Estimates, from a fitted model

# ML-estimated formation enthalpy [eV/atom]; ML-estimated Debye temperature [K]; ML-estimated volume per atom [Å³/atom]; ML-estimated melting point T_m [K]; ML-estimated modulus of compression [gigapascals]
GdSi2H11 | -0.15, 368, 10.7, 510, 22.8
terbium(III) selenide (Ia-3) | -2.12, 223, 27, 1909, 66
ZnLu2Cl2O3 | -3.01, 279, 16.4, 1676, 70
Na3Ho2Br9 | -2.01, 147, 31, 849, 15.7
HIr | 0.15, 320, 8.6, 1274, 262
Ge3Sb2S6 | -0.35, 228, 24, 843, 24.9
Mn2Cl6 | -1.28, 209, 23, 608, 15.3
lead(IV) sulfide | -0.36, 206, 24, 1021, 56
TaNaGeS5 | -0.90, 235, 22, 1070, 29.3
CaSi3HBr13 | -1.09, 123, 32, 353, 9.5
ZrLi | 0.02, 290, 21, 1040, 47.3
RuGd (Pm-3m) | -0.31, 235, 20, 1695, 104
Ir0.57V0.43S2 | -0.67, 285, 17.8, 1389, 59
K0.03Rb0.97H1.5 | -0.26, 210, 23, 686, 11.5
KAsF4 | -2.51, 209, 17.0, 467, 13.5
LaNaTl2Cl6 (Fm-3m) | -1.93, 151, 30, 777, 20.4
YGe3 | -0.53, 326, 19.8, 1240, 78
NaClO2F2 | -1.02, 257, 14.7, 386, 18.0
Nd0.96La0.04CoO2.982 | -2.59, 472, 10.8, 2043, 173
barium ozonide (Fddd) | -0.81, 222, 15.8, 612, 25.7
B3AsN4 | -0.73, 641, 11.0, 1137, 65
NbLi2Cl6 | -1.77, 237, 22, 744, 19.4
NaEu6H2I7O4 | -2.18, 169, 27, 1089, 28.6
Re2Ga | -0.08, 365, 14.5, 2178, 272